Estimates, from a fitted model

# ML-estimated forbidden gap [eV]; ML-estimated enthalpy of formation [eV atom⁻¹]
GdSmSe$_3$ = 1.43, -2.11
LuO6SbBa2 = 4.32, -3.04
Zr$_{0.14}$V$_{0.42}$P$_{0.14}$PbPd$_{0.3}$O$_3$ = 1.98, -1.89
Lu1.85Er0.15Te3 = 0.96, -1.47
SrMnIrO6 = 0.50, -1.70
Sm$_2$Zr$_2$S$_7$ = 1.56, -2.08
Mn$_{1.25}$Co$_{0.75}$SiO$_4$ = 4.19, -2.40
NaHgP = 0.48, -0.32
InY2Se4Br = 1.81, -1.63
IrSi3As2.55Sb0.45 (Cm) = 1.08, -0.38
Ga$_5$As$_3$Se$_3$ (Pmm2, orthorhombic) = 1.57, -0.60
VHgO$_3$ = 2.23, -1.77
Na$_2$Ga$_{0.08}$In$_{1.92}$SiS$_6$ = 3.31, -1.02
AgSb$_{0.3}$Bi$_{0.7}$Te$_2$ = 0.22, -0.18
MoSn$_{0.02}$Te$_{1.98}$ = 0.87, -0.30
NdBePO = 2.00, -2.22
Zn3C6O8B8H10 = 4.44, -1.10
Na$_5$Cr$_3$I$_{14}$ = 1.39, -0.92
La$_{1.3}$Ti$_{0.7}$N$_{0.66}$O$_{2.28}$ = 2.40, -3.19
Cd$_2$Cs$_2$ZrSe$_5$ = 2.24, -1.27
AlCl₉N₃V₃ = 1.92, -1.19
KAg$_2$As$_{0.3}$Sb$_{0.7}$S$_3$ = 2.12, -0.50
Mn$_{0.64}$Zn$_{0.36}$Te = 1.92, -0.54
TmSiO$_4$ (I4$_1$md, tetragonal) = 7.21, -3.54
BiMnTe$_3$ = 0.07, -0.32
Sr$_{1.2}$Ca$_{0.8}$CdTeO$_6$ = 3.80, -2.28
CuIn$_{0.99}$Pt$_{0.01}$S$_2$ = 1.46, -0.62
Nd4Te3S4 = 1.34, -1.94
AgI$_4$OGa$_9$ = 1.29, -0.44
Cs$_2$RbSbCl$_6$ = 3.23, -1.75
Ti6Sn5Ge2Te24 = 0.14, -0.50
Lu0.8Yb0.2PO4 = 5.73, -3.35